Estimates, from a fitted model

Columns: ML-estimated rigidity modulus [gigapascals]; ML-estimated heat of formation [eV per atom]; ML-estimated melting temperature [K]; ML-estimated thermal conductivity [W/(m K)]
GdY2Au = 21.2 -0.51 1412 4.58
Al₃W₄O₃₂ = 17.3 -1.48 717 2.81
Zn₀.₉₆Sn₀.₀₄ = 39.4 -0.05 744 64
Sr₂Si₀.₄₆₅₅Ge₀.₀₂₄₅Sn₀.₅Bi₀.₀₁ (Fm3̄m) = 17.7 -0.55 1437 0.69
Cu₃Zn = 45.4 -0.09 1200 216
ZrWFe (P6₃/mmc) = 71 -0.16 2052 14.8
magnesium hexafluoroarsenate = 11.6 -2.54 387 1.99
Be₂CO₄ = 56 -2.44 1305 9.8